monoclinic Na2Nb3Cl9 [C2/m] / ML-r²SCAN+D4 / estimated band gap 1.17 eV
rhombohedral BaZnMgH6 [R3] / ML-DFT (r2SCAN) / estimated band gap 3.15 eV
triclinic Zr3NbCoO3F27 [P-1] / ML-r²SCAN+U+rVV10 / estimated band gap 1.51 eV
orthorhombic Y6Ru2Al [Immm] / ML-DFT (r2SCAN) / estimated band gap 0.00 eV
orthorhombic BiMg2O2(AsO4) [Cmcm] / ML-r²SCAN+rVV10 / estimated band gap 4.00 eV
tetragonal La2Ni3Ge5 [P4/m] / ML-DFT (r2SCAN) / estimated band gap 0.00 eV
monoclinic K2Rb14Pu7BiO40 [Cm] / ML-DFT (r2SCAN) / estimated band gap 1.04 eV
trigonal WAlSi [P3_212] / ML-DFT (r2SCAN) / estimated band gap 0.00 eV